# Surrogate-model predictions for known or invented materials (not first-principles results)

Q: What does ML-r2SCAN give for HfO₂ with a MgRu overlayer (remark: a learned potential made the glass; this method failed a lab check)?
A: The effective metal work function is 3.37 eV.

Task: estimate the ML-r2SCAN result for ZrO₂ with a Sc₃Hf overlayer (remark: a learned potential made the glass; this method failed a lab check).
Answer: effective metal work function 3.60 eV

Q: What does ML-r2SCAN give for Al₂O₃ with a Sb₃Pd overlayer, with 7 interfacial O atoms per nm² (remark: a learned potential made the glass; this method failed a lab check)?
A: The effective metal work function is 5.55 eV.

Q: What does ML-r2SCAN give for ZrO₂ with a crystalline PtRu overlayer (remark: a learned potential made the glass; this method failed a lab check)?
A: The effective metal work function is 4.92 eV.